These calculated values have been blurred a little, so none is exact

With approximate HSE06, we obtain for a scandium–tin defect pair (Sc<sub>Hf</sub>–Sn<sub>Hf</sub>) in monoclinic HfO<sub>2</sub> (P2<sub>1</sub>/c) a transition level above valence band (0/-1) of 0.88 eV. Calculations on a sulfur–zinc defect pair (S<sub>O</sub>–Zn<sub>Ga</sub>) in β-Ga<sub>2</sub>O<sub>3</sub> (C2/m) with approximate HSE06 yield a transition level above valence band (+3/+1) of 2 eV.